* Fe7 Mg2 Se11 Te1 in P$\bar{1}$: ML-r2SCAN and r2SCAN+rVV10 clamped-ion dielectric permittivity ε(∞) 11.2
* As1 Ge1 O6 Y1 in P312: ML-r2SCAN meta-GGA ε$_{∞}$ (r2SCAN) 3.65
* Ag1 Er1 S2 in P3m1: ML-HSE06 hybrid DFT clamped-ion dielectric permittivity ε(∞) 5.88
* Ca1 F6 Hf1 in P2$_{1}$/c: ML-r2SCAN meta-GGA clamped-ion dielectric permittivity ε(∞) 2.00
* LaAsS4 in P21/c: ML-r2SCAN meta-GGA ε$_{∞}$ (r2SCAN) 5.64
* Ag2 K3 Li1 Mg3 O6 in P2$_{1}$: ML-r2SCAN meta-GGA ε$_{∞}$ (r2SCAN) 3.33
* Cr2 O3 in C2/c: ML-PBEsol+U clamped-ion dielectric permittivity ε(∞) 6.77
* Pb1 Sr2 Te3 in Immm: ML-r2SCAN meta-GGA ε$_{∞}$ (r2SCAN) 8.1
* CNI in R-3m: ML-HSE06 hybrid DFT clamped-ion dielectric permittivity ε(∞) 3.21
* Zr3Si3N4O6 in Cc: ML-PBEsol+U clamped-ion dielectric permittivity ε(∞) 5.04
* Ba1 Cu1 Sc1 Te3 in Cmcm: ML-r2SCAN and r2SCAN+rVV10 clamped-ion dielectric permittivity ε(∞) 9.7
* Bi4 O9 Y2 in P2$_{1}$/c: ML-r2SCAN meta-GGA clamped-ion dielectric permittivity ε(∞) 5.18
* Ag3 Co3 F13 V2 in P$\bar{1}$: ML-r2SCAN+U and HSE06 clamped-ion dielectric permittivity ε(∞) 2.75
* Ba8Bi3AsSe2 in P4/nmm: ML-r2SCAN meta-GGA clamped-ion dielectric permittivity ε(∞) 8.3
* Hf2TeS5 in Pm: ML-r2SCAN meta-GGA ε$_{∞}$ (r2SCAN) 8.5
* Mn1 P1 Se3 in R$\bar{3}$: ML-r2SCAN meta-GGA clamped-ion dielectric permittivity ε(∞) 7.22
* Ac1 Al2 La1 O6 in Fm$\bar{3}$m: ML-r2SCAN and r2SCAN+rVV10 clamped-ion dielectric permittivity ε(∞) 4.28
* Al1 Cr4 Cu1 S8 in F$\bar{4}$3m: ML-HSE06 hybrid DFT clamped-ion dielectric permittivity ε(∞) 7.82
* La2 Se5 Sr2 in Cmcm: ML-r2SCAN meta-GGA ε$_{∞}$ (r2SCAN) 5.91
* F4 K2 Pd1 in P4/mmm: ML-HSE06 hybrid DFT clamped-ion dielectric permittivity ε(∞) 2.11
* As2 Ba3 in Pnma: ML-r2SCAN and r2SCAN+rVV10 clamped-ion dielectric permittivity ε(∞) 8.6
* O7 Sr1 Te2 in P$\bar{1}$: ML-HSE06 hybrid DFT clamped-ion dielectric permittivity ε(∞) 3.29
* Fr3 I1 O5 in Cmcm: ML-HSE06 hybrid DFT clamped-ion dielectric permittivity ε(∞) 2.96
* C5 Hg1 K3 N5 S3 in P2$_{1}$/m: ML-r2SCAN meta-GGA ε$_{∞}$ (r2SCAN) 2.81